Estimated by a model fitted to DFT

Formula & Theory & Remark & Work of separation [J/m²] \\
\hline
Bi (0001)/YTaO4 (010) interface & surrogate r2SCAN+rVV10 & this method failed a lab check: a work of adhesion's change between two substrates & 0.36 \\